Estimates, from a fitted model

# ML-estimated photoelectric work function [eV]; ML-estimated Young's modulus [GPa]; ML-estimated characteristic Debye temperature [K]; ML-estimated average atomic volume [Å³]; ML-estimated thermal conductivity [W/mK]
Pt2Ge: 5.10 147 236 16.12 67
Rb2TeF6: 4.93 25.4 190 18.12 0.8
Ce0.95Y0.05: 2.89 31.9 137 33.1 9
CH6NGeBr3: 4.78 13.3 175 16.18 1.0
ScTi6: 4.07 117 399 18.35 16
LuFe4P12: 4.97 282 648 13.73 8
Nb3Cl7.7Br0.3: 4.99 43.4 236 22.6 1.9
TlSe1.5552S0.3648: 4.78 23.2 125 28.3 0.40
Ga2SnS4: 5.24 48.6 252 23.0 1.3
Ba3Tm6WSe14: 4.03 72 214 26.8 0.9
YbSi4: 4.31 139 425 18.00 17
BeBi2O4: 5.00 80 265 14.35 1.8
AlSi: 4.41 117 504 18.38 23
Cu0.1Pd0.9: 5.20 146 287 14.51 73
Co0.1Cu0.9Br: 5.39 34.7 176 23.0 1.0
Nd0.3Pr0.7: 3.00 38.5 152 34.4 9
Co0.95Pd0.05: 4.75 208 443 11.33 100
Gd2Zr5As2S10: 4.56 107 313 20.7 2.0
AsSbSe2Te: 5.17 45.0 187 26.8 0.70
As2Se2O: 5.08 31.3 189 23.0 1.3
Zn0.99Cd0.01S: 5.28 87 339 19.88 14
La0.62Sr0.38B6: 2.55 327 818 10.20 49
ZrSb4Te6S2: 5.13 49.0 185 29.7 0.78
Li2TeC2: 4.22 45.7 264 16.45 4.7